Crystal; Space group; Method; Result
cesium gold telluride CsAuTe4; P2_12_12_1, orthorhombic; ML-r2SCAN+rVV10; Young's modulus (Y) 23 GPa
Sb7O4(PO4)4; P-1, triclinic; ML-r²SCAN; predicted band gap volume deformation potential 0.5 eV
ZnCd2As3P; Pbcn; ML-HSE06; index of refraction 3.6
La3Be6CoNi2; Amm2; ML-r²SCAN; daylight transmittance of a 10 nm film 22 %
intermetallic LaPt2Al7; I4/mmm, tetragonal; ML-r²SCAN; hyperbolic bandwidth 0.00 eV
zinc zirconium sulfide ZnZr6S4; Cmcm, orthorhombic; ML-r²SCAN; minimum plasma frequency 2.0 eV
intermetallic Ba8CuRuPt4; Cmcm, orthorhombic; ML-r²SCAN; dielectric loss factor ε″ at 633 nm wavelength 13
Se5GaSn4; P4/mmm, tetragonal; ML-r²SCAN; ν 0.31
nickel aluminum fluoride NiAlF6; R-3, rhombohedral; ML-r2SCAN+U; highest LO phonon frequency at Γ 718 cm^-1
Mg3Al4In2Ni8Ir5; R-3m, rhombohedral; ML-r²SCAN; max. phononic bandgap width 24 cm^-1
potassium copper gallium sulfide KCu2GaS4; I-4, tetragonal; ML-r2SCAN+rVV10; energy advantage of parallel spin alignment over the best alternative arrangement 0 meV per magnetic atom
sodium ruthenium fluoride Na3RuF6; P-1, triclinic; ML-r2SCAN shifted to the HSE06 gap; double refraction at long wavelengths 0.017
tin silver fluoride SnAg2F6; C2/m, monoclinic; ML-r²SCAN; longitudinal wave speed cL 2.8 km/s
La3Ge4Pd2Pt6Rh; P4/nmm, tetragonal; ML-r²SCAN; K/G 4.3
intermetallic Ta20Ti3Rh; Immm, orthorhombic; ML-r²SCAN; ν 0.36
K3BaEu2O6; P4/nmm; ML-r²SCAN; magnetic moment per atom 0.95 μB per atom